Within an ML model of a dielectric-dependent hybrid+SOC, the PbTixGe1−xO3 (x = 0.25)/SrZrO3 heterojunction, strained to PrScO3 (001) (remark: this method failed a lab check) is found to have a band offset CBM(SrZrO3) − CBM(PbTi0.25Ge0.75O3) of 2.13 eV.

the LaScO3/LaxY1−xLuO3 (x = 0.5) heterojunction, strained to LaInO3 (001) was studied in an ML model of a dielectric-dependent hybrid+SOC (remark: this method failed a lab check), where its band offset CBM(La0.5Y0.5LuO3) − CBM(LaScO3) equals 0.76 eV.

Within an ML model of a dielectric-dependent hybrid+SOC, the KxAg1−xSbO3 (x = 0.5)/BaxPb1−xHfO3 (x = 0.5) heterojunction, strained to PbSnO3 (001) (remark: this method failed a lab check) is found to have a band offset CBM(Ba0.5Pb0.5HfO3) − CBM(K0.5Ag0.5SbO3) of 3.20 eV.

Within an ML model of a dielectric-dependent hybrid+SOC, the β-Al0.75In0.5Ga0.75O3/β-(AlxGa1−x)2O3 (x = 0.25) heterojunction, strained to β-AlGaO3 (−201) (remark: this method failed a lab check) is found to have a band offset CBM(β-Al0.5Ga1.5O3) − CBM(β-Al0.75In0.5Ga0.75O3) of 0.27 eV.

the β-Al0.25In0.5Ga1.25O3/β-AlInxGa1−xO3 (x = 0.25) heterojunction, strained to β-AlGaO3 (010) was studied in an ML model of a dielectric-dependent hybrid+SOC (remark: this method failed a lab check), where its band offset CBM(β-AlIn0.25Ga0.75O3) − CBM(β-Al0.25In0.5Ga1.25O3) equals 1.02 eV.

the SrHfO3/KxAg1−xTaO3 (x = 0.5) heterojunction, strained to SrTiO3 (001) was studied in an ML model of a dielectric-dependent hybrid+SOC (remark: this method failed a lab check), where its band offset CBM(K0.5Ag0.5TaO3) − CBM(SrHfO3) equals -2.25 eV.

the SrHfO3/SrZrxHf1−xO3 (x = 0.5) heterojunction, strained to PrScO3 (001) was studied in an ML model of a dielectric-dependent hybrid+SOC (remark: this method failed a lab check), where its band offset CBM(SrZr0.5Hf0.5O3) − CBM(SrHfO3) equals -0.28 eV.

the SrHfO3/PbTixGe1−xO3 (x = 0.25) heterojunction, strained to Sr0.5Pb0.5TiO3 (001) was studied in an ML model of a dielectric-dependent hybrid+SOC (remark: this method failed a lab check), where its band offset CBM(PbTi0.25Ge0.75O3) − CBM(SrHfO3) equals -2.40 eV.

Within an ML model of a dielectric-dependent hybrid+SOC, the CaSnO3/KTaxNb1−xO3 (x = 0.75) heterojunction, strained to BaTiO3 (001) (remark: this method failed a lab check) is found to have a band offset CBM(KTa0.75Nb0.25O3) − CBM(CaSnO3) of -0.72 eV.

Within an ML model of a dielectric-dependent hybrid+SOC, the β-(InxGa1−x)2O3 (x = 0.125)/β-(AlxIn1−x)2O3 (x = 0.75) heterojunction, strained to β-Al0.5Ga1.5O3 (001) (remark: this method failed a lab check) is found to have a band offset CBM(β-Al1.5In0.5O3) − CBM(β-In0.25Ga1.75O3) of 0.96 eV.

Within an ML model of a dielectric-dependent hybrid+SOC, the PbHfxGe1−xO3 (x = 0.75)/LaxY1−xScO3 (x = 0.5) heterojunction, strained to BaTiO3 (001) (remark: this method failed a lab check) is found to have a band offset CBM(La0.5Y0.5ScO3) − CBM(PbHf0.75Ge0.25O3) of 2.44 eV.

the BaSnO3/LaScxIn1−xO3 (x = 0.5) heterojunction, strained to GdScO3 (001) was studied in an ML model of a dielectric-dependent hybrid+SOC (remark: this method failed a lab check), where its band offset CBM(LaSc0.5In0.5O3) − CBM(BaSnO3) equals 3.59 eV.